Estimated by a model fitted to DFT

At the surrogate r2SCAN+rVV10 level, TiSi2(111) (Fddd) deposited on cubic Fe(110) shows a W_sep of 3.86 J m-2.

At the surrogate r2SCAN+rVV10 level, R-3m Ba3Nb2O8(01-12) on P63/mmc LiO(10-10) shows a W_sep of 0.96 J m-2.

At the surrogate r2SCAN+rVV10 level, I4/mmm Dy2O2Te(103) on F-43m SiGe(110) shows a W_sep of 1.26 J m-2.

According to surrogate r2SCAN+rVV10, I41/a BaWO4(001) on I-42m Cu2HgGeS4(001) has a W_sep of 0.57 J m-2.

According to surrogate r2SCAN+rVV10, hexagonal Co(0001) deposited on orthorhombic ScAlN2(010) [wurtzite (10-10)] (remark: this method failed a lab check: work of separation) has a W_sep of 1.98 J m-2.

At the surrogate r2SCAN+rVV10 level, tetragonal TbPO4(110) deposited on orthorhombic SnS(100) shows a W_sep of 0.34 J m-2.

At the surrogate r2SCAN+rVV10 level, rhombohedral NaHoS2(10-14) deposited on cubic AlP(110) shows a W_sep of 0.81 J m-2.

At the surrogate r2SCAN+rVV10 level, P6/mmm LaGa2(0001) on P63/m Nb3Te4(10-10) shows a W_sep of 1.64 J m-2.